Properties predicted by machine learning for known or invented materials

1. Pd3Te2(010) deposited on AgCu2PS4(010): ML-r2SCAN+rVV10 with HSE06 band edges (remark: this method failed a lab check) Schottky barrier height for electrons 1.54 eV
2. TiSi2(001) [Cmcm] deposited on ZrOS(100): ML-r2SCAN+rVV10 with HSE06 band edges (remark: this method failed a lab check) Schottky barrier height for electrons 0.97 eV